{"compound": "amorphous Zn72W15Y13 oxide", "method": "ML-r²SCAN+rVV10", "remark": "a learned potential made the glass", "mass density ρm [g cm⁻³]": 5.99}
{"compound": "orthorhombic Y2(SeO3)Cl2", "space_group": "Pnma", "method": "ML-r2SCAN", "high-frequency dielectric constant": 3.56}
{"compound": "triclinic Ba3SnPb2Se4S2", "space_group": "P-1", "method": "ML-r2SCAN", "hole eff. mass [m0]": 0.66}
{"compound": "LaSn3 on top of GaAs(100)", "method": "ML-r²SCAN with HSE06 band edges", "remark": "this method failed a lab check", "electron Schottky barrier [eV]": 0.38}
{"compound": "monoclinic TiTaAlMo", "space_group": "Pm", "method": "ML-r2SCAN", "bulk modulus K [GPa]": 175}
{"compound": "monoclinic Mg2NbN3", "space_group": "Cc", "method": "ML-HSE06", "estimated band gap [eV]": 2.37}
{"compound": "monoclinic Hf2CuSb(100) surface", "space_group": "P21/m", "method": "an ML model of the study of adsorption in HSE06+D4 (starting from r²SCAN's structures)", "H adsorption energy (HSE06+D4) [eV]": -0.78}
{"compound": "monoclinic K2Sc2UTe6", "space_group": "C2/m", "method": "ML-r²SCAN and r²SCAN+rVV10", "low-frequency dielectric constant": 12.8}
{"compound": "rhombohedral CaNi8In3", "space_group": "R3m", "method": "ML-r2SCAN", "remark": "without LO-TO splitting", "highest-frequency Γ mode without LO–TO splitting [cm-1]": 301}
{"compound": "orthorhombic Ti2PtBe(001) surface", "space_group": "Pmmn", "method": "ML-r2SCAN", "work function φ [eV]": 4.15}
{"compound": "Mg3In2Se6", "space_group": "C2/m", "system": "temperature: 300", "method": "ML-r2SCAN", "κL (avg., isotopically pure, 300 K, r2SCAN-BTE) [W/m-K]": 1.39}
{"compound": "tetragonal BaBiO3", "space_group": "I41/amd", "method": "ML-r2SCAN", "bulk modulus K [GPa]": 115}
{"compound": "C6H6NO6P", "space_group": "P21", "method": "ML-r²SCAN+rVV10", "me* [m0]": 6.5}
{"compound": "non-crystalline Ti0.76Ta0.18Y0.06O2.06", "method": "ML-HSE06", "remark": "a learned potential made the glass", "estimated band gap Eg including band-tail states [eV]": 3.93}
{"compound": "monoclinic Rb2CrOF6(201) surface", "space_group": "Cm", "method": "ML-r²SCAN+U+rVV10", "γ_surf [J m⁻²]": 0.22}
{"compound": "triclinic NaCuO2", "space_group": "P-1", "method": "ML-r2SCAN", "modulus of elasticity in shear [GPa]": 36.2}